{"compound": "a-As6P72Sb22", "method": "ML-r²SCAN with HSE06's shift", "remark": "a learned potential made the glass; this method failed a lab check", "estimated Tauc optical gap [eV]": 0.85}
{"compound": "a-Si0.53Ge0.23B0.15La0.09O1.88", "method": "ML-r²SCAN with HSE06's shift", "remark": "a learned potential made the glass; this method failed a lab check", "estimated Tauc optical gap [eV]": 6.09}
{"compound": "amorphous Ni51Ta29Si20 oxide", "method": "ML-r²SCAN with HSE06's shift", "remark": "a learned potential made the glass; this method failed a lab check", "estimated Tauc optical gap [eV]": 4.71}
{"compound": "amorphous Ga4Al4Te92", "method": "ML-r²SCAN with HSE06's shift", "remark": "a learned potential made the glass; this method failed a lab check", "estimated Tauc optical gap [eV]": 0.54}
{"compound": "a-Hf0.83Si0.11Ta0.06O2.03", "method": "ML-r²SCAN with HSE06's shift", "remark": "a learned potential made the glass; this method failed a lab check", "estimated Tauc optical gap [eV]": 5.31}
{"compound": "a-HfAlOxNy (Hf:Al = 63:37, O:N = 85:15)", "method": "ML-r²SCAN with HSE06's shift", "remark": "a learned potential made the glass; this method failed a lab check", "estimated Tauc optical gap [eV]": 4.36}
{"compound": "a-SiAlHfOxNy (Si:Al:Hf = 34:35:31, O:N = 50:50)", "method": "ML-r²SCAN with HSE06's shift", "remark": "a learned potential made the glass; this method failed a lab check", "estimated Tauc optical gap [eV]": 4.05}
{"compound": "amorphous Hf83Sr9Al8 oxide", "method": "ML-r²SCAN with HSE06's shift", "remark": "a learned potential made the glass; this method failed a lab check", "estimated Tauc optical gap [eV]": 5.55}
{"compound": "a-As43Si14Te43", "method": "ML-r²SCAN with HSE06's shift", "remark": "a learned potential made the glass; this method failed a lab check", "estimated Tauc optical gap [eV]": 0.85}
{"compound": "a-Mg0.52Al0.27Hf0.21O1.345", "method": "ML-r²SCAN with HSE06's shift", "remark": "a learned potential made the glass; this method failed a lab check", "estimated Tauc optical gap [eV]": 5.40}
{"compound": "a-Se15Te67Zn18", "method": "ML-r²SCAN with HSE06's shift", "remark": "a learned potential made the glass; this method failed a lab check", "estimated Tauc optical gap [eV]": 0.69}
{"compound": "a-Ga13Ge28S59", "method": "ML-r²SCAN with HSE06's shift", "remark": "a learned potential made the glass; this method failed a lab check", "estimated Tauc optical gap [eV]": 1.88}